Mn₂Y₃C₄N₂ in Pmm2, no. 25
functional: ML-r2SCAN meta-GGA
imaginary dielectric function ε2 (interband only) at 0.5 eV: 13

Fe₃PdBa₃ in Cmcm, no. 63
functional: ML-r2SCAN meta-GGA
imaginary dielectric function ε2 (interband only) at 0.5 eV: 40

Ga₇Sc₂₀Ge₈ in C2/m, no. 12
functional: ML-r2SCAN meta-GGA
imaginary dielectric function ε2 (interband only) at 0.5 eV: 50

BaNiSb in P42/mcm
functional: ML-r2SCAN+rVV10
imaginary dielectric function ε2 (interband only) at 0.5 eV: 19